Ge6Zn5Al in Cmmm by ML-r²SCAN → reflectivity for light of wavelength 550 nm 63.8 %
Ta<sub>11</sub>NiSi<sub>24</sub> in C2, #5 by ML-r²SCAN → energy of cohesion 6.07 eV/atom
Cu<sub>4</sub>CaS<sub>4</sub> in I-42m, #121 by ML-r²SCAN → absolute DOS spin polarization at E<sub>F</sub> 10.4 %
K<sub>3</sub>FeGe<sub>2</sub>H<sub>9</sub> in Cmcm, #63 by ML-r²SCAN → predicted lowest direct bandgap 1.44 eV
La<sub>4</sub>ZnAg<sub>4</sub>Ir<sub>4</sub>O in I-42m, #121 by ML-r²SCAN → imaginary part of the interband dielectric function at 0.75 eV 34.1
Gd<sub>2</sub>Ge<sub>2</sub>O<sub>7</sub> in P4<sub>1</sub>2<sub>1</sub>2, #92 by ML-r2SCAN shifted to the HSE06 gap → birefringence in the long-wavelength limit 0.0202
Ca<sub>5</sub>Sc<sub>6</sub>Ag<sub>5</sub>Au in P6<sub>3</sub>/mmc, #194 by ML-r²SCAN → reflectivity for light of wavelength 633 nm 59.8 %
Ni3MoO6 in R3, at 300 K by ML-r2SCAN+U → median mean free path of heat carriers 47 nm
Na<sub>5</sub>AlO<sub>4</sub> in P2<sub>1</sub>, #4, oxygen interstitial (O<sub>i</sub>), defect formation energy minimized over growth conditions by ML-r2SCAN with HSE06 band edges (remark: further charges may be stable) → formation energy at the VBM for charge state 0 1.34 eV
NbHTeS in R3m, #160 by ML-r2SCAN+rVV10 → calculated density 6.03 g/cm^3
Ca<sub>8</sub>Ir<sub>2</sub>Sn in C2, #5 by ML-r²SCAN → CIELAB lightness 74.6
Mg<sub>10</sub>Sc<sub>15</sub>NiSn in P4/nmm, #129 by ML-r²SCAN → unscreened free-electron (Drude) plasma energy 2.09 eV